Machine-learning estimates for materials that may not exist (not first-principles results).

Calculations on Ba2PtFeIn4 (Amm2) with ML-r²SCAN yield a states at the Fermi level of 0.493 per eV per atom.
With ML-r²SCAN, we obtain for TiMn5Zn3AgPd8 (Cmmm) a states at the Fermi level of 0.310 per eV per atom.
With ML-r²SCAN, we obtain for Sc4MnLi5 (P4/mmm) a states at the Fermi level of 0.74 per eV per atom.
Calculations on MgZr₃Ga₂ (Pnma) with ML-r²SCAN yield a states at the Fermi level of 0.568 per eV per atom.
With ML-r²SCAN, we obtain for Y₆Si₃Ag (P2₁/m) a states at the Fermi level of 0.637 per eV per atom.
Calculations on In₈Ge₃SbTe₄ (R-3m) with ML-r²SCAN+rVV10 yield a states at the Fermi level of 0.278 per eV per atom.
Calculations on BaPu₄S₅ (C2/m) with ML-r²SCAN+rVV10 yield a states at the Fermi level of 0.587 per eV per atom.
Calculations on SrAgSn3 (Cmcm) with ML-r²SCAN yield a states at the Fermi level of 0.289 per eV per atom.
Calculations on LuAgAsPd11Pt (P4/mmm) with ML-r²SCAN yield a states at the Fermi level of 0.87 per eV per atom.
With ML-r²SCAN, we obtain for Cu₅Ni₂Pd₅Au₂ (C2/c) a states at the Fermi level of 0.508 per eV per atom.
With ML-r²SCAN, we obtain for ScHf4C3O2 (R-3m) a states at the Fermi level of 0.213 per eV per atom.
Calculations on Sn₃Au₂As₂ (Cmmm) with ML-r²SCAN yield a states at the Fermi level of 0.383 per eV per atom.
Calculations on LaPdScS₃ (P2₁/m) with ML-r²SCAN yield a states at the Fermi level of 0.0576 per eV per atom.
With ML-r²SCAN+rVV10, we obtain for Sc₂BiAs (R-3m) a states at the Fermi level of 0.193 per eV per atom.
Calculations on MnAu₂Ir₈ (C2/m) with ML-r²SCAN yield a states at the Fermi level of 0.83 per eV per atom.
With ML-r²SCAN+rVV10, we obtain for Y₄Sc₈Bi₆Te₃N₃ (Pm) a states at the Fermi level of 0.378 per eV per atom.